Machine-learning estimates, not calculations

Crystal	Functional	Remark	Work of separation W_sep [J/m²]
Fm-3m Pt(100) on P63/mmc Ta2GaC(0001)	ML-predicted r2SCAN+rVV10	-	6.97
MnIr(110)/Cu3TaSe4(110) interface	ML-predicted r2SCAN+rVV10	this method failed a lab check: work of separation	1.87